orthorhombic MgSiN₂(120) on a hexagonal InGaO₃(0001) substrate / ML-r²SCAN+rVV10 with HSE06 band edges / VBM of MgSiN₂ relative to InGaO₃: 1.52 eV
a-Si₀.₅Sr₀.₂₆Ta₀.₂₄O₁.₀₃N₀.₅₅ / an ML model of a learned potential / dens.: 4.64 g/cm³
cubic Al(100)/tetragonal PbTiO₃(100) stack / ML-r²SCAN+rVV10 (remark: this method failed a lab check) / work of separation W_sep: 1.40 J/m2
Zr₅Ag₃N(101̄0) (P6₃/mcm, no. 193) / ML-r2SCAN / vacuum work function: 4.24 eV